According to ML-HSE06 hybrid DFT, B4 C2 Cs1 N3 (space group #15) has an estimated band gap E_g of 2.35 eV.

According to ML-r²SCAN+U and HSE06, F22 K2 Mn3 Y2 Zr2 (space group #2) has a static dielectric constant ε_0 of 9.1.

According to ML-r²SCAN, quasi-harmonic to first order, C3 Ti2 W3 (space group #166) has a direction-averaged linear expansion coefficient α_L(300 K) computed with the r2SCAN functional of 5.2 ppm/K.

According to ML-r2SCAN meta-GGA, Gd1 Hf4 S5 (space group #139) has a shear elastic modulus of 56 GPa.